| Crystal | Space group | System | Method | Surface energy [J/m²] |
|---|---|---|---|---|
| TaIn₂O₅ | No. 15 | (111̄) slab | ML-r²SCAN | 0.7 |